Learned estimates of DFT results.

Ca2HfO4 (I4_1/acd) / ML-r²SCAN+SOC / α (VB spin splitting) 0.000 eV Å
Rb3MgGe3Br11 (Pmma) / ML-r²SCAN+SOC / α (VB spin splitting) 0.000 eV Å
ZnAl2SnO6 (Pc) / ML-r²SCAN+SOC / α (VB spin splitting) 0.064 eV Å
AgNi(IO3)3 (P2_1/c) / ML-r²SCAN+SOC / α (VB spin splitting) 0.000 eV Å
Zn3TeSe2O4 (P2_1) / ML-r²SCAN+SOC / α (VB spin splitting) 0.171 eV Å
C17H17CsO3 (P2_1/m) / ML-r²SCAN+SOC / α (VB spin splitting) 0.000 eV Å
Pd(BF4)F (P4/n) / ML-r²SCAN+SOC / α (VB spin splitting) 0.000 eV Å
C14H9ClF2O2S (P-1) / ML-r²SCAN+SOC / α (VB spin splitting) 0.000 eV Å